Machine-learning estimates, not calculations

At the ML-estimated r2SCAN+rVV10 level, I4/m Hf5Te4(110) on P-3m1 Ag2F(10-10) shows a work of separation of 1.61 J/m².